{"compound": "CaInGaF6", "space_group": "P312", "system": "F vacancy, in the growth that favours it most", "method": "ML-r²SCAN with HSE06 band edges", "remark": "further charges may be stable", "formation energy with Fermi level in mid gap [eV]": 1.30}
{"compound": "ordered AgSe₀.₅S₁.₅", "space_group": "Cc, No. 9", "system": "Se self-interstitial, in the growth that favours it most", "method": "ML-r²SCAN+rVV10 with HSE06 band edges", "remark": "further charges may be stable", "formation energy with Fermi level in mid gap [eV]": 1.27}
{"compound": "KInW₂O₈", "space_group": "P2/c, No. 13", "system": "substitutional N impurity at the O site", "method": "an ML model of the study of a defect (r²SCAN, against HSE06's band edges)", "remark": "further charges may be stable", "defect's formation energy in mid-gap, under the growth that favours it [eV]": 2.61}
{"compound": "BeSiAsP", "space_group": "Cc", "system": "Li on Be's site, in the growth that favours it most", "method": "ML-r²SCAN with HSE06 band edges", "remark": "further charges may be stable", "formation energy with Fermi level in mid gap [eV]": 0.97}
{"compound": "RbCu2VS4", "space_group": "Ama2", "system": "Rb vacancy, in the growth that favours it most", "method": "ML-r²SCAN with HSE06 band edges", "remark": "further charges may be stable", "formation energy with Fermi level in mid gap [eV]": 0.28}
{"compound": "BeZrO₃", "space_group": "C2/c, No. 15", "system": "substitutional Li impurity at the Be site, in the growth that favours it most", "method": "ML-r²SCAN with HSE06 band edges", "remark": "further charges may be stable", "formation energy with Fermi level in mid gap [eV]": 0.30}
{"compound": "Li₂ZnSiS₄", "space_group": "Pmn2₁, No. 31", "system": "substitutional Mg impurity at the Li site", "method": "an ML model of the study of a defect (r²SCAN, against HSE06's band edges)", "remark": "further charges may be stable", "defect's formation energy in mid-gap, under the growth that favours it [eV]": 0.29}
{"compound": "Sc₂Se₃", "space_group": "Fddd, No. 70", "system": "substitutional Pr impurity at the Sc site", "method": "an ML model of the study of a defect (r²SCAN, against HSE06's band edges)", "remark": "further charges may be stable", "defect's formation energy in mid-gap, under the growth that favours it [eV]": 0.78}
{"compound": "Ca₂Ge₇O₁₆", "space_group": "P4̄b2, No. 117", "system": "substitutional N impurity at the O site, in the growth that favours it most", "method": "ML-r²SCAN with HSE06 band edges", "remark": "further charges may be stable", "formation energy with Fermi level in mid gap [eV]": 2.73}
{"compound": "BaNiO₃", "space_group": "P6₃/mmc, No. 194", "system": "substitutional F impurity at the O site, in the growth that favours it most", "method": "ML-r²SCAN with HSE06 band edges", "remark": "further charges may be stable", "formation energy with Fermi level in mid gap [eV]": 0.63}
{"compound": "ordered Cd₀.₅Zn₀.₅Te", "space_group": "P4̄m2, No. 115", "system": "substitutional In impurity at the Cd site, in the growth that favours it most", "method": "ML-r²SCAN+rVV10 with HSE06 band edges", "remark": "further charges may be stable", "formation energy with Fermi level in mid gap [eV]": 0.16}
{"compound": "CdIn₄P₄Se", "space_group": "R3m, No. 160", "system": "Fe interstitial, in the growth that favours it most", "method": "ML-r²SCAN+rVV10 with HSE06 band edges", "remark": "further charges may be stable", "formation energy with Fermi level in mid gap [eV]": 1.95}